Approximate values: calculated results with some random noise added.

The approximate PBE0 number for the metastable transition level above valence band (+4/+3) of the N_{O}-Hf_{Al} associate in sapphire (alumina) (remark: Hf_Al–N_O(+4) may not be converged) is about 0.76 eV.
In this work, the binding energy (positive if they attract) (Fermi level at the conduction band's bottom) for the C_{Si}-Bi_{Si} associate in diamond cubic silicon at the approximate hybrid DFT (HSE06) level is about 0.72 eV.
If you need the transition level above valence band (-3/-4) for the V_{Si}-C_{Si} associate in α-quartz silica (P3_221, No. 154) (remark: C_Si–v_Si(-3) may not be converged; C_Si–v_Si(-4) may not be converged; C_Si–v_Si can rearrange into a lower defect), approximate DFT (r2SCAN) gives 4.3 eV.
Modelling P in place of Ge or Si at the interface of Ge on Si(001) (1.69×10¹⁴ per cm²) with approximate DFT (r2SCAN), one finds that the segregation energy (from the interior of Ge) is -0.29 eV.
